FeCdCoF6 (C222)
functional: ML-r²SCAN+U
conduction-band effective mass: 0.51 m_0

Li2Sr2HfSe5 (C2/m)
functional: ML-r²SCAN
conduction-band effective mass: 0.44 m_0

Sr3Zr2TiN6 (C2/m)
functional: ML-r²SCAN
conduction-band effective mass: 0.34 m_0

BaCe3Mg7AsH22 (P3m1)
functional: ML-r²SCAN
conduction-band effective mass: 11.5 m_0

GdSeCl (P4/nmm)
functional: ML-r²SCAN+rVV10
conduction-band effective mass: 0.50 m_0

CdInIBr3 (P1)
functional: ML-r²SCAN+rVV10
conduction-band effective mass: 0.92 m_0

Sr9LaSi4P15 (Pnma)
functional: ML-r²SCAN
conduction-band effective mass: 1.03 m_0

Cd2YCl7 (P21/c)
functional: ML-r²SCAN+rVV10
conduction-band effective mass: 0.58 m_0

Y6SiTcO14 (P3m1)
functional: ML-r²SCAN
conduction-band effective mass: 7.6 m_0

Cs2Rb4Be3Te6 (Ibam)
functional: ML-r²SCAN+rVV10
conduction-band effective mass: 0.71 m_0

BiInGe2Te6 (R3)
functional: ML-r²SCAN+rVV10
conduction-band effective mass: 0.29 m_0

AlPCd2S2 (Immm)
functional: ML-r²SCAN+rVV10
conduction-band effective mass: 0.228 m_0